Estimates from a network trained on simulations for possibly hypothetical materials

ML-HSE06 predicts that Bi6H12Al4O18P6 (P-1) has an estimated VBM–CBM gap of 3.4 eV.
ML-HSE06 gives the (100) surface of BaSe3 (P-421m) (from the bulk band edges) an ionization energy of 6.0 eV.
ML-r2SCAN+rVV10 predicts that amorphous Sb24Ge8Se62Te6 (remark: a learned potential made the glass) has a mass per unit volume of 4.9 g/cc.
ML-r2SCAN predicts that BaScSnAuSe2O2 (Cmcm) has a mh* of 0.5 m_0.
ML-HSE06 gives C5H9N5O (P21/c) an estimated VBM–CBM gap of 5.2 eV.
ML-HSE06 + SOC gives Zn0.5Cd0.5S0.1875Se0.5625Te0.25/In0.9375Al0.0625As0.4375P0.5625 on InP(001) (remark: this method failed a lab check) a conduction-band edge of In0.9375Al0.0625As0.4375P0.5625 above that of Zn0.5Cd0.5S0.1875Se0.5625Te0.25 of -0.2 eV.
ML-r2SCAN gives the (001) facet of HfMn6Ge6 (P4212) a work function Φ of 4.5 eV.
ML-HSE06 + SOC gives the junction between Si0.4375Ge0.5Sn0.0625 and Si0.96875Sn0.03125, pseudomorphic on Si0.75Ge0.25(001) (remark: this method failed a lab check) a conduction-band edge of Si0.96875Sn0.03125 above that of Si0.4375Ge0.5Sn0.0625 of -0.2 eV.
ML-r2SCAN, averaged at 300 K, over all directions predicts that Sc3GaO6 (P21/m) has an average hole effective mass of 2.4 m_0.
ML-r2SCAN+rVV10 predicts that Si37Zr63 glass (remark: a learned potential made the glass) has a formation energy of -0.6 eV per atom.
ML-r2SCAN+rVV10 with HSE06 band edges predicts that hexagonal AuSn(10-11) deposited on cubic CaSe(100) (remark: this method failed a lab check) has a φBn of 1.3 eV.
ML-r2SCAN predicts that EuZn9Ge4 (I4/mcm) has a ΔHf of -0.1 eV per atom.
ML-r2SCAN+rVV10 gives AgZnGaTe3 (Cc) (temperature: 300) an isotropic average of the lattice thermal conductivity tensor at room temperature without isotopic disorder (phonon Boltzmann equation, r2SCAN meta-GGA) of 2.6 W/(m K).
ML-r2SCAN+rVV10 predicts that Fm-3m HgF2(111) on P63/mmc BaAgP(10-10), fit 2 (remark: this method failed a lab check) has a work of separation of 1.4 J m⁻².
ML-r2SCAN gives TaTi12Ge5Mo3C15 (P21) an estimated VBM–CBM gap of 0.0 eV.
ML-HSE06 gives interstitial O in zinc metaphosphate (C2/c) (remark: further charges may be stable) an E(+/0) - E_VBM of 1.7 eV.
ML-r2SCAN with HSE06 band edges predicts that interstitial In in indium(III) sulfide (P42/mcm) (defect formation energy minimized over growth conditions) (remark: further charges may be stable) has a defect formation energy with EF halfway between the VBM and CBM of -1.1 eV.
ML-r2SCAN gives the (110) facet of Hf3SnTe2Se6O24 (Cc) (from the bulk band edges) an ionization energy of 7.6 eV.
ML-r2SCAN predicts that LaNiPdSbAs (P4/nmm) has a ΔHf of -0.9 eV per atom.
ML-r2SCAN gives amorphous Al83Y12La5 oxynitride with 21% N (remark: a learned potential made the glass) a formation energy of -2.8 eV per atom.
ML-r2SCAN gives crystalline Mo3HfC4 in contact with a-HfO2, with 7 interfacial O atoms per nm² (remark: a learned potential made the glass) a work of adhesion Wad for rigid separation of 2.9 J m⁻².
ML-r2SCAN predicts that Ti4Ni2Si3 (Amm2) has a shear modulus of elasticity of 95 GPa.
ML-r2SCAN+rVV10 with HSE06 band edges gives the interface between Cr(110) and KMgF3(110) a φBn of 3.0 eV.
ML-r2SCAN+rVV10 with HSE06 band edges predicts that rhombohedral RbTmS2(10-11) on an orthorhombic AgCuS(010) substrate (remark: 4f levels left out) has a valence-band edge of RbTmS2 above that of AgCuS of -0.9 eV.